Predictions of a model fitted to DFT for real and hypothetical materials (not first-principles results):

According to ML-r2SCAN meta-GGA, Sn dissolved in Mo at 600 K has a segregation free energy at grain boundaries (ΔF_seg) of -0.92 eV.

At the ML-r2SCAN meta-GGA level, Tl in hcp Co at 900 K shows a segregation free energy at grain boundaries (ΔF_seg) of -0.81 eV.

According to ML-r2SCAN meta-GGA, Mg dissolved in Cu at 600 K has a segregation free energy at grain boundaries (ΔF_seg) of -0.46 eV.

According to ML-r2SCAN meta-GGA, S dissolved in Pt at 750 K has a segregation free energy at grain boundaries (ΔF_seg) of -1.17 eV.

According to ML-r2SCAN meta-GGA, Rh in Al at 750 K has a segregation free energy at grain boundaries (ΔF_seg) of -0.51 eV.

At the ML-r2SCAN meta-GGA level, Sn dissolved in Ru at 550 K shows a segregation free energy at grain boundaries (ΔF_seg) of -0.70 eV.

At the ML-r2SCAN meta-GGA level, As dissolved in Ta at 700 K shows a segregation free energy at grain boundaries (ΔF_seg) of -1.44 eV.

At the ML-r2SCAN meta-GGA level, Li in Ag at 600 K shows a segregation free energy at grain boundaries (ΔF_seg) of -0.09 eV.

According to ML-r2SCAN meta-GGA, La dissolved in Ag at 450 K has a segregation free energy at grain boundaries (ΔF_seg) of -0.98 eV.

At the ML-r2SCAN meta-GGA level, Tc dissolved in Cu at 900 K shows a segregation free energy at grain boundaries (ΔF_seg) of -0.29 eV.

According to ML-r2SCAN meta-GGA, Pd in an hcp Co matrix (T = 900 K) has a segregation free energy at grain boundaries (ΔF_seg) of -0.26 eV.

According to ML-r2SCAN meta-GGA, O in Ru at 550 K has a segregation free energy at grain boundaries (ΔF_seg) of -1.47 eV.

At the ML-r2SCAN meta-GGA level, Zr in Au at 900 K shows a segregation free energy at grain boundaries (ΔF_seg) of -0.18 eV.

According to ML-r2SCAN meta-GGA, Rh dissolved in Cu at 800 K has a segregation free energy at grain boundaries (ΔF_seg) of -0.13 eV.

According to ML-r2SCAN meta-GGA, Sb in Ir at 800 K has a segregation free energy at grain boundaries (ΔF_seg) of -1.02 eV.

At the ML-r2SCAN meta-GGA level, F in an hcp Co matrix (T = 700 K) shows a segregation free energy at grain boundaries (ΔF_seg) of -1.12 eV.